Estimated by a model fitted to DFT

[surrogate r²SCAN+rVV10] Pm-3n Nb3Te(100) on Pnna GeAsSe(001) (remark: this method failed a lab check: work of separation): interface separation energy = 2.4 J/m2
[surrogate r²SCAN+rVV10] Zr3Al3C5(0001) on Ba3Nb2O8(01-12) (remark: this method failed a lab check: work of separation): interface separation energy = 1.1 J/m2
[surrogate r²SCAN+rVV10] Sr(111) on Ga2O3(100) (β-gallia structure) (remark: this method failed a lab check: a work of adhesion's change between two substrates): work of interfacial separation per unit area = 1.4 J/m2
[surrogate r²SCAN+rVV10] I-42d CaGeN2(110) on Fd-3m Si(110): interface separation energy = 2 J/m2
[surrogate r²SCAN+rVV10] Ni3N(10-11) on PtSi(011): interface separation energy = 3.9 J/m2
[surrogate r²SCAN+rVV10] Pm-3m LaCd(110) on R-3m SrCN2(01-12) (remark: this method failed a lab check: work of separation): interface separation energy = 1.2 J/m2
[surrogate r²SCAN+rVV10] Cu15Si4(100) on CoPt(001): interface separation energy = 4.3 J/m2
[surrogate r²SCAN+rVV10] R32 Ni3Se2(10-11) on Pm-3m ThRh3(111): interface separation energy = 2.2 J/m2
[surrogate r²SCAN+rVV10] Fm-3m YSe(100) on I4/mmm Rb2CaH4(001) (remark: this method failed a lab check: work of separation): interface separation energy = 0.3 J/m2
[surrogate r²SCAN+rVV10] Pm-3m LaZn(100) on P4/nmm BaHCl(001) (remark: this method failed a lab check: work of separation): interface separation energy = 0.4 J/m2
[surrogate r²SCAN+rVV10] Cr(100) on YNiBi(100) (remark: this method failed a lab check: work of separation): interface separation energy = 2 J/m2
[surrogate r²SCAN+rVV10] BaSnO3(110) on AuI(001): interface separation energy = 0.4 J/m2
[surrogate r²SCAN+rVV10] TlBiS2(0001) on hexagonal MoS2(0001): interface separation energy = 0.2 J/m2
[surrogate r²SCAN+rVV10] Hf(10-10) on B6P(10-11) (remark: this method failed a lab check: work of separation): interface separation energy = 4.8 J/m2
[surrogate r²SCAN+rVV10] TiO2-terminated BaTiO3(001) with an In(101) overlayer (remark: this method failed a lab check: a work of adhesion's change between two substrates): work of interfacial separation per unit area = 0.8 J/m2
[surrogate r²SCAN+rVV10] BaBiO3(111) on cubic CuI(110): interface separation energy = 0.8 J/m2
[surrogate r²SCAN+rVV10] Pt2Ge3(100) on Ti2AlN(0001): interface separation energy = 4.1 J/m2
[surrogate r²SCAN+rVV10] Y2BiO2(101) on BaAg5(10-10): interface separation energy = 1.2 J/m2
[surrogate r²SCAN+rVV10] NiSi2(110) with a Ca(001) overlayer (remark: this method has passed no lab check, and failed one on pairs that react): work of interfacial separation per unit area = 2.2 J/m2
[surrogate r²SCAN+rVV10] Ta(111) on Sm(0001): interface separation energy = 3.2 J/m2
[surrogate r²SCAN+rVV10] Fd-3m YIr2(110) on P63/mmc Tl(0001): interface separation energy = 2.3 J/m2